Surrogate-model predictions

FePt(100) on Ti3AlC(100) by ML-r²SCAN+rVV10 -> ideal work of separation (W_sep) 4.25 J m⁻²
InS(010) on Mg2NF(101) by ML-r²SCAN+rVV10 -> ideal work of separation (W_sep) 0.79 J m⁻²
HgF2(110) on CaZrO3(100) by ML-r²SCAN+rVV10 -> ideal work of separation (W_sep) 2.32 J m⁻²
LaPb3(111) on ZrTe5(010) by ML-r²SCAN+rVV10 -> ideal work of separation (W_sep) 0.52 J m⁻²